Neural-network predictions (not simulated directly).

In3SbS3 (Amm2), evaluated at temperature T = 300 K
functional: ML-r2SCAN+rVV10
median free path (heat carriers): 17 nm

Y2IrGe2 (C2/m)
functional: ML-r2SCAN
predicted band gap with spin-orbit coupling: 0.0 eV

C3Pd4Cu (R-3m)
functional: ML-r2SCAN
cohesive energy: 5.2 eV/atom

KNaO2 (P4/nmm)
functional: ML-r2SCAN
cohesive energy: 3.1 eV/atom